Neural-network predictions for known or invented materials (not first-principles results):

With ML-r2SCAN, we obtain for a-Al2O3 with a crystalline HfAlN2 metal gate (remark: a learned potential made the glass; this method failed a lab check) a metal gate effective work function of 3.44 eV. Calculations on the Al(100)/1L α-In2Se3 (octahedral In down) contact with ML-r²SCAN+rVV10 yield a rigid work of separation of 4.03 J m-2.